# Output of a DFT surrogate for known or invented materials

Within ML-r2SCAN with HSE06 band edges, substitutional Nd on the O site in AgTiO2F in Ima2 (remark: further charges may be stable; 4f levels left out) is found to have a transition level above valence band (+1/0) of 2.27 eV.

Substitutional C on the Al site in Al2GeSiTe2 in P-3m1 was studied in ML-r2SCAN with HSE06 band edges (remark: further charges may be stable), where its transition level above valence band (+1/0) equals 0.43 eV.

An Ir vacancy in IrPSb in Pbca was studied in ML-r2SCAN with HSE06 band edges (remark: further charges may be stable), where its transition level above valence band (+1/0) equals 0.43 eV.

Within ML-DD-RSH-CAM, an interstitial H atom in InC6F5 in Cmcm (remark: further charges may be stable) is found to have a transition level above valence band (+1/0) of 1.41 eV.

Within ML-r2SCAN with HSE06 band edges, Al on Be's site in BeSiAsP in I212121 (remark: further charges may be stable) is found to have a transition level above valence band (+1/0) of 1.48 eV.

Se on the Mg site in ordered Cd0.2Mg0.8Se in I-4m2 was studied in ML-r2SCAN with HSE06 band edges (remark: further charges may be stable), where its transition level above valence band (+1/0) equals 0.84 eV.

Substitutional Sn on the In site in strontium indium aluminum oxide (Sr2InAlO5) in Pnma was studied in ML-DFT-HSE06 (remark: further charges may be stable), where its transition level above valence band (+1/0) equals 3.53 eV.

Within ML-DFT-HSE06, Zn on the Mn site in manganese aluminum zinc fluoride (Mn3Al5Zn2F26) in I41/a (remark: further charges may be stable) is found to have a transition level above valence band (+1/0) of 1.12 eV.